1. SrSnO3/SrZr0.75Ti0.25O3 on LaScO3(001): an ML model of a dielectric-dependent hybrid + spin-orbit coupling (remark: this method failed a lab check) hole barrier from the first layer into the second -0.34 eV
2. LaScO3/SrHfO3 on GdScO3(001): an ML model of a dielectric-dependent hybrid + spin-orbit coupling (remark: this method failed a lab check) hole barrier from the first layer into the second 0.57 eV
3. SrHfO3–CaSnO3 heterointerface on a (001) PrScO3 substrate: an ML model of a dielectric-dependent hybrid + spin-orbit coupling (remark: this method failed a lab check) hole barrier from the first layer into the second 0.21 eV
4. SrxCa1−xHfO3 (x = 0.5)–SrHfO3 heterointerface on a (001) BaSn0.5Ti0.5O3 substrate: an ML model of a dielectric-dependent hybrid + spin-orbit coupling (remark: this method failed a lab check) hole barrier from the first layer into the second 0.03 eV
5. SrZr0.25Hf0.75O3/BaZr0.5Sn0.5O3 on PbSnO3(001): an ML model of a dielectric-dependent hybrid + spin-orbit coupling (remark: this method failed a lab check) hole barrier from the first layer into the second 0.05 eV
6. β-Ga2O3–β-(AlxIn1−x)2O3 (x = 0.75) heterointerface on a (001) β-Al0.75In0.25GaO3 substrate: an ML model of a dielectric-dependent hybrid + spin-orbit coupling (remark: this method failed a lab check) hole barrier from the first layer into the second 0.26 eV
7. PbHfO3/Sr0.5Pb0.5SnO3 on Sr0.5Pb0.5SnO3(001): an ML model of a dielectric-dependent hybrid + spin-orbit coupling (remark: this method failed a lab check) hole barrier from the first layer into the second 0.39 eV
8. Ba0.5Pb0.5Hf0.25Ge0.75O3–SrSnxTi1−xO3 (x = 0.25) heterointerface on a (001) Ba0.5Pb0.5Hf0.25Sn0.75O3 substrate: an ML model of a dielectric-dependent hybrid + spin-orbit coupling (remark: this method failed a lab check) hole barrier from the first layer into the second 0.27 eV